compound, space group, functional, result
triclinic Y7Cu3S12, P1, ML-r2SCAN+rVV10, "lattice contribution to the thermal conductivity at 300 K (directional average, single isotope per element, r2SCAN + BTE) 1.65 W m-1 K-1"
Rb2BaCr11Ag2S20, Pc, ML-r2SCAN+rVV10, CBM effective mass 3.8 m_e
tetragonal Hf2SnAsTe2, P4mm, ML-r2SCAN meta-GGA, intrinsic resistivity at 300 K 23.5 μΩ·cm
Cu2ZnAl, P4/mmm, ML-r2SCAN meta-GGA, G-modulus 55 GPa